ML-PBEsol with spin–orbit coupling gives YCuAu4Zn2 in R-3m a room-temperature resistivity of 19.1 μΩ·cm.
ML-DFT-r2SCAN predicts that DyZn12 in Pm has a room-temperature resistivity of 13.3 μΩ·cm.
ML-DFT-r2SCAN predicts that Mo3CoPtN in P2_13 has a room-temperature resistivity of 112 μΩ·cm.
ML-DFT-PBEsol gives CaCuAg2O4 in P4/mmm a room-temperature resistivity of 18.4 μΩ·cm.